Machine-learning estimates, not calculations

{"formula": "baddeleyite-type HfO2", "case": "Si at the Hf position neighboring Be at the Hf position (Si(Hf)–Be(Hf))", "xc": "ML-HSE", "binding energy (positive if they attract) (Be_Hf(-2) + Si_Hf(-2) → Be_Hf–Si_Hf(-4)) [eV]": -0.08}
{"formula": "monoclinic ZrO2", "case": "Mn interstitial neighboring Ta at the Zr position (Mn(i)–Ta(Zr))", "xc": "surrogate HSE", "binding energy (positive if they attract) (Ta_Zr(+1) + Mn_i(+2) → Ta_Zr–Mn_i(+3)) [eV]": -0.27}
{"formula": "monoclinic Ga2O3", "case": "Sc at the Ga position neighboring Al at the Ga position (Sc(Ga)–Al(Ga))", "xc": "ML-predicted HSE", "binding energy (positive if they attract) (Al_Ga(0) + Sc_Ga(0) → Al_Ga–Sc_Ga(0)) [eV]": 0.02}